{"formula": "Co3 In2 Zr2", "sg": "#229", "xc": "ML-DFT (r2SCAN)", "bulk modulus B [GPa]": 118}
{"formula": "UTl4Br18", "sg": "Pcca", "xc": "ML-r2SCAN+rVV10", "bulk modulus B [GPa]": 13}
{"formula": "Ga4NiPdAu2", "sg": "R3m", "xc": "ML-DFT (r2SCAN)", "bulk modulus B [GPa]": 122}
{"formula": "Ba1 Co1 Cs1 F6", "sg": "#216", "xc": "ML-r2SCAN+U", "bulk modulus B [GPa]": 47}